Machine-learning estimates, not calculations

crystal, symmetry, case, functional, remark, result
β-Ga2O3, -, Ga interstitial with the V_O defect as its nearest neighbour, ML-predicted HSE06, shallow levels aren't counted, ε(+3/+1) above the valence band maximum 3.56 eV
o-HfO2, Pca21, As_Hf-Mn_i pair, ML-predicted HSE06, shallow levels aren't counted, (0/-1) level measured from the valence band maximum 4.11 eV
wurtzite ZnO, -, S on O's site next to Sn on Zn's site, estimated HSE06, shallow levels aren't counted, transition level above valence band (+2/+1) 2.37 eV
"crystalline InGaZnO4, with Ga and Zn ordered in rows", -, single As atom replacing Ga adjacent to the W-on-In substitution, estimated HSE06, shallow levels aren't counted, +2/+1 thermodynamic level (from VBM) 2.6 eV
bixbyite Sc2O3, -, substitutional C on the Sc site paired with substitutional Ba on the Sc site at nearest-neighbour distance, ML-HSE06, shallow levels aren't counted, transition level above valence band (+3/+2) 0.01 eV
zinc-blende GaAs, -, complex of the Nb_Ga substitutional defect and a single Cr interstitial at nearest-neighbour separation, ML-estimated HSE06, shallow levels aren't counted, ε(+2/+1) − E_V 0.38 eV
HfZrO4, Pc, "Ga at a Hf site next to a S atom occupying an O site, an ordered alloy", ML-HSE06, shallow levels aren't counted, +1/-1 ionization level above the VBM 2.34 eV
h-BN, P63/mmc, Sn occupying one B site and Mg at a site normally held by B side by side, ML-estimated HSE06, shallow levels aren't counted, transition level for 0/-2 relative to the VBM 4.24 eV
m-ZrO2, -, single Cu interstitial paired with the N_i defect at nearest-neighbour distance, ML-predicted HSE06, shallow levels aren't counted, (+5/+4) level measured from the valence band maximum 0.62 eV
MgO, Fm-3m, Sc-on-Mg substitution directly beside one P atom in place of a host O atom, estimated HSE06, shallow levels aren't counted, (+1/0) level measured from the valence band maximum 2.2 eV
beta-Si3N4, P63/m, 1NN complex of one Na atom in place of a host Si atom with substitutional La on the Si site, estimated HSE06, shallow levels aren't counted, ε(-2/-3) − E_V 2.89 eV
α-quartz SiO2, P3221, P on O's site next to Sn on Si's site, ML-predicted HSE06, shallow levels aren't counted, transition level above valence band (+2/+1) 1.52 eV
bulk 2H-MoS2, -, Mg_Mo substitution beside a Lu_Mo substitution, surrogate HSE06, shallow levels aren't counted, "-2/-3 level, VBM-referenced 1.25 eV"
diamond cubic Si, Fd-3m, "Be on Si's site next to interstitial vanadium (V, which isn't a vacancy)", estimated HSE06, shallow levels aren't counted, transition level above valence band (+1/0) 0.15 eV
α-Al2O3, -, nearest-neighbor pair of a Be interstitial and Ge in place of one Al atom, ML-predicted HSE06, shallow levels aren't counted, transition level above valence band (-1/-3) 7.65 eV
zinc-blende SiGe, F-43m, "N_Si-Ni_Ge pair, an ordered alloy", ML-HSE06, shallow levels aren't counted, +1/0 charge-state transition energy above the VBM 0.18 eV